Surrogate-model predictions

1. TaMoN(001)/Sn(110) junction: surrogate r2SCAN+rVV10 interfacial work of separation 1.31 J m⁻²
2. HfS2(0001)/TiO2(101) [I4_1/amd] junction: surrogate r2SCAN+rVV10 interfacial work of separation 0.27 J m⁻²
3. AgInS2(110)/AlInP2(112) [zincblende (110)] junction: surrogate r2SCAN+rVV10 interfacial work of separation 1.57 J m⁻²
4. Os(0001) on SnO2(101) (rutile structure): surrogate r2SCAN+rVV10 (remark: this method failed a lab check: a work of adhesion's change between two substrates) interfacial work of separation 2.5 J m⁻²
5. Au(110)/Cu3Sn(100) junction: surrogate r2SCAN+rVV10 interfacial work of separation 2.38 J m⁻²
6. R-3c Ti2O3(01-12) on Pm-3m AuZn(110): surrogate r2SCAN+rVV10 interfacial work of separation 1.4 J m⁻²
7. Fd-3m YIr2(111) on Pm-3m TiRu(100): surrogate r2SCAN+rVV10 interfacial work of separation 4.17 J m⁻²
8. YP(100)/CaMg2Bi2(0001) junction: surrogate r2SCAN+rVV10 (remark: this method failed a lab check: work of separation) interfacial work of separation 1.05 J m⁻²
9. Tc(10-11)/Ir3Si(001) junction: surrogate r2SCAN+rVV10 interfacial work of separation 5.97 J m⁻²
10. fluorite-structured ThO2(111) covered by Be(0001): surrogate r2SCAN+rVV10 (remark: this method failed a lab check: a work of adhesion's change between two substrates) interfacial work of separation 1.04 J m⁻²
11. P-62m TaN(11-20) on Fm-3m LaSe(100): surrogate r2SCAN+rVV10 interfacial work of separation 2.23 J m⁻²
12. P-3m1 CaMg2N2(0001) on P4/nmm PbBrF(001): surrogate r2SCAN+rVV10 interfacial work of separation 0.29 J m⁻²
13. Pm-3m MgAg(110) on I41md TaP(103): surrogate r2SCAN+rVV10 interfacial work of separation 1.84 J m⁻²
14. MgIn2S4(100)/SrTiO3(100) junction: surrogate r2SCAN+rVV10 interfacial work of separation 0.62 J m⁻²
15. Pm-3m HoHg(100) on Fm-3m NaBr(100): surrogate r2SCAN+rVV10 (remark: this method failed a lab check: work of separation) interfacial work of separation 0.52 J m⁻²
16. TmTl(110)/ThTe(110) junction: surrogate r2SCAN+rVV10 interfacial work of separation 1.91 J m⁻²
17. ScS(100)/VN(100) junction: surrogate r2SCAN+rVV10 interfacial work of separation 1.25 J m⁻²
18. hexagonal NbN(10-11)/LaRh(010) junction: surrogate r2SCAN+rVV10 interfacial work of separation 2.33 J m⁻²
19. BaNbO3(110)/CrSb(10-10) junction: surrogate r2SCAN+rVV10 interfacial work of separation 1.41 J m⁻²
20. AlP(100)/Mg2Si(111) junction: surrogate r2SCAN+rVV10 interfacial work of separation 1.47 J m⁻²
21. TiGa3(001)/RbF(100) junction: surrogate r2SCAN+rVV10 (remark: this method failed a lab check: work of separation) interfacial work of separation 0.45 J m⁻²
22. Ni(111)/Na(111) junction: surrogate r2SCAN+rVV10 interfacial work of separation 1.51 J m⁻²
23. P63/mmc Hf2S(0001) on Pa-3 PdSb2(111): surrogate r2SCAN+rVV10 interfacial work of separation 3.55 J m⁻²
24. NbO(100)/LiF(100) junction: surrogate r2SCAN+rVV10 (remark: this method failed a lab check: work of separation) interfacial work of separation 0.62 J m⁻²